Surrogate-model predictions

{"compound": "α-Al₂O₃", "system": "arsenic incorporated on the oxygen sublattice neighboring an interstitial sodium atom", "method": "ML-predicted HSE06", "binding energy (> 0 is attractive) for As(O)⁴⁺ + Naᵢ⁺ → (As(O)–Naᵢ)⁵⁺ [eV]": -0.97}
{"compound": "GaN", "system": "nitrogen vacancy defect neighboring an interstitial cobalt atom", "method": "estimated HSE06", "binding energy (> 0 is attractive) for EF at the VBM [eV]": -1.3}
{"compound": "β-Si₃N₄", "system": "interstitial lithium atom neighboring an interstitial oxygen atom", "method": "surrogate HSE06", "binding energy (> 0 is attractive) for neutral defects [eV]": 4.04}
{"compound": "h-BN", "space_group": "P6₃/mmc, #194", "system": "carbon incorporated on the boron sublattice neighboring tungsten incorporated on the boron sublattice", "method": "estimated HSE06", "binding energy (> 0 is attractive) for C(B)⁺ + W(B)²⁺ → (C(B)–W(B))³⁺ [eV]": -1.53}
{"compound": "m-HfO₂", "system": "selenium incorporated on the oxygen sublattice neighboring the oxygen self-interstitial", "method": "ML-HSE06", "binding energy (> 0 is attractive) for Se(O)²⁺ + Oᵢ⁰ → (Se(O)–Oᵢ)²⁺ [eV]": 2.79}
{"compound": "α-quartz SiO₂", "space_group": "P3₂21, #154", "system": "nitrogen incorporated on the oxygen sublattice neighboring sodium incorporated on the silicon sublattice", "method": "ML-predicted HSE06", "binding energy (> 0 is attractive) for N(O)⁻ + Na(Si)³⁻ → (N(O)–Na(Si))⁴⁻ [eV]": -2.38}
{"compound": "wurtzite AlN", "space_group": "P63mc", "system": "B on Al's site next to Fe on Al's site", "method": "ML-HSE06", "binding energy (> 0 is attractive) for B(Al)⁺ + Fe(Al)⁰ → (B(Al)–Fe(Al))⁺ [eV]": 0.32}
{"compound": "monoclinic ZrO₂", "space_group": "P2₁/c, #14", "system": "carbon incorporated on the oxygen sublattice neighboring phosphorus incorporated on the zirconium sublattice", "method": "ML-estimated HSE06", "binding energy (> 0 is attractive) for C(O)⁴⁺ + P(Zr)⁺ → (C(O)–P(Zr))⁵⁺ [eV]": 2.12}
{"compound": "4H-SiC", "system": "interstitial copper atom neighboring an interstitial fluorine atom", "method": "ML-HSE06", "binding energy (> 0 is attractive) for Cuᵢ⁺ + Fᵢ⁺ → (Cuᵢ–Fᵢ)²⁺ [eV]": 0.08}
{"compound": "beta-Ga₂O₃", "space_group": "C2/m, #12", "system": "barium incorporated on the gallium sublattice neighboring potassium incorporated on the gallium sublattice", "method": "ML-HSE06", "binding energy (> 0 is attractive) for neutral defects [eV]": 0.18}
{"compound": "GaAs", "system": "beryllium incorporated on the gallium sublattice neighboring titanium incorporated on the gallium sublattice", "method": "estimated HSE06", "binding energy (> 0 is attractive) for Be(Ga)⁻ + Ti(Ga)⁰ → (Be(Ga)–Ti(Ga))⁻ [eV]": 0.02}
{"compound": "cubic CeO₂", "system": "aluminum incorporated on the cerium sublattice neighboring an interstitial chromium atom", "method": "ML-predicted HSE06", "binding energy (> 0 is attractive) for Al(Ce)⁰ + Crᵢ⁴⁺ → (Al(Ce)–Crᵢ)⁴⁺ [eV]": 1.48}
{"compound": "ZrSiO₄", "space_group": "I4₁/amd, #141", "system": "barium incorporated on the silicon sublattice neighboring yttrium incorporated on the zirconium sublattice", "method": "estimated HSE06", "binding energy (> 0 is attractive) for Ba(Si)²⁺ + Y(Zr)⁻ → (Ba(Si)–Y(Zr))⁺ [eV]": 0.78}
{"compound": "ordered Hf₀.₅Zr₀.₅O₂", "space_group": "Pc, #7", "system": "indium incorporated on the hafnium sublattice neighboring nitrogen incorporated on the oxygen sublattice, ordered alloy", "method": "ML-estimated HSE06", "binding energy (> 0 is attractive) for In(Hf)⁻ + N(O)³⁺ → (In(Hf)–N(O))²⁺ [eV]": 1.03}
{"compound": "zinc-blende GaP", "space_group": "F-43m", "system": "Nb on Ga's site next to W on Ga's site", "method": "ML-estimated HSE06", "binding energy (> 0 is attractive) for neutral defects [eV]": 0.34}
{"compound": "alpha-SnO", "system": "lithium incorporated on the tin sublattice neighboring scandium incorporated on the tin sublattice", "method": "ML-estimated HSE06", "binding energy (> 0 is attractive) for Li(Sn)⁻ + Sc(Sn)⁺ → (Li(Sn)–Sc(Sn))⁰ [eV]": 0.36}
{"compound": "bixbyite In2O3", "space_group": "Ia-3", "system": "Cl on O's site next to K on In's site", "method": "ML-predicted HSE06", "binding energy (> 0 is attractive) for EF at midgap [eV]": 1.14}
{"compound": "zinc-blende ZnS", "space_group": "F-43m", "system": "P on S's site next to Sc on Zn's site", "method": "ML-predicted HSE06", "binding energy (> 0 is attractive) for P(S)⁺ + Sc(Zn)⁺ → (P(S)–Sc(Zn))²⁺ [eV]": -0.22}
{"compound": "ZnSe", "system": "strontium incorporated on the zinc sublattice neighboring zirconium incorporated on the zinc sublattice", "method": "ML-predicted HSE06", "binding energy (> 0 is attractive) for neutral defects [eV]": 0.08}
{"compound": "InGaZnO₄", "space_group": "P2/m, #10", "system": "silicon incorporated on the indium sublattice neighboring a gallium vacancy defect, ordered alloy", "method": "estimated HSE06", "binding energy (> 0 is attractive) for Si(In)⁺ + Vac(Ga)⁰ + 2 h⁺ → (Si(In)–Vac(Ga))³⁺ [eV]": 0.75}
{"compound": "CuAu-I ordered InGaAs2", "space_group": "P-4m2", "system": "vacancy of As next to a vacancy of Ga, an ordered alloy", "method": "ML-estimated HSE06", "binding energy (> 0 is attractive) for Vac(As)⁺ + Vac(Ga)⁻ → (Vac(As)–Vac(Ga))⁰ [eV]": 1.61}
{"compound": "ZnO", "system": "indium incorporated on the zinc sublattice neighboring an interstitial beryllium atom", "method": "ML-estimated HSE06", "binding energy (> 0 is attractive) for neutral defects [eV]": -0.57}
{"compound": "C", "space_group": "Fd-3m", "system": "N on C's site next to interstitial Be", "method": "ML-predicted HSE06", "binding energy (> 0 is attractive) for EF at the CBM [eV]": 2.48}
{"compound": "diamond cubic Si", "space_group": "Fd-3m", "system": "As on Si's site next to interstitial Li", "method": "ML-HSE06", "binding energy (> 0 is attractive) for neutral defects [eV]": 0.04}